Rough figures, taken from calculations and perturbed at random

Formula; Space group; Case; Functional; Remark; Binding energy of the complex for Y(Al)⁰ + V(Al)⁻³ ⇌ (Y(Al)–V(Al))⁻³ (energy released on pairing) [eV]
alpha-Al2O3; R-3c, #167; nearest-neighbor V(Al)–Y(Al) pair; approximate hybrid DFT (HSE06); "Y_Al–v_Al can rearrange into a lower defect; v_Al can rearrange into a lower defect"; 0.98